Estimates from a network trained on simulations for known or invented materials (not first-principles results):

Crystal, Space group, Method, Remark, Estimated direct band gap [eV]
Sr3TiNb4O15, Pc, ML-r²SCAN, -, 2.9
K2GdGaBr6, R-3, ML-HSE, -, 3.9
BeZn₇TeSe₇, P3m1, ML-r²SCAN, -, 1.5
Zn₆Mg₉K₄Te₁₁Se₆, P2₁, ML-r2SCAN+rVV10, -, 2.3
SiPtBr8, P21/c, ML-HSE, -, 2.4
ordered Ba₀.₅Ca₀.₅P, P6̄m2, ML-HSE, -, 1.4
CeK₂Cl₆, C2/m, ML-HSEsol, -, 3.3
VNd₃O₇, P1̄, ML-HSE, 4f levels left out, 3.8